| Compound | Space group | Case | Functional | Remark | Result |
|---|---|---|---|---|---|
| triclinic Mg15Zn5Te12Se8 | P1 | at 300 K | ML-DFT (r2SCAN) | - | lattice contribution to thermal conductivity in the isotopically pure limit 6.7 W/m-K |
| (100)-oriented cubic BiRhSe surface | P213 | - | ML-DFT (r2SCAN) | - | CO adsorption energy (r2SCAN) -1.45 eV |
| amorphous silicon-boron-carbon (72 at.% Si, 7 at.% B and 21 at.% C, density 2.176 g/cm³) | - | - | ML-r2SCAN+rVV10 | a learned potential made the glass | E 118 GPa |
| CuAu(101) on Sr-ended SrZrO3(101) (orthorhombic perovskite structure) | - | - | ML-r2SCAN+rVV10 with HSE06 band edges | - | Schottky barrier Φn 2.33 eV |
| cubic Fe (iron) | I-43m | single palladium impurity atom | ML-DFT (r2SCAN) | - | solution energy E_sol (elemental solute reference) 0.35 eV |
| rhombohedral Sc8VN6 | R-3 | - | ML-PBEsol+SOC | - | room-temperature resistivity 35.4 micro-ohm cm |
| (11-20)-oriented trigonal ordered ZnSe0.5S0.5 surface | P3m1 | - | ML-DFT (r2SCAN) | - | surface energy per unit area 0.39 J/m² |
| GaTl2SbCl6 | R3 | - | ML-r2SCAN+rVV10 | - | mh 1.23 m_0 |